Surrogate-model predictions

K2PtS2 (001)/GaS (0001)
functional: ML-r²SCAN+rVV10
work per unit area to separate the interface into two free surfaces: 0.23 J/m2

TiN(001) on OsB2(210) (ruthenium diboride structure)
functional: ML-r²SCAN+rVV10
remark: this method has passed no lab check, and failed one on pairs that react
reversible work per unit area to separate the interface into two free surfaces: 1.72 J/m2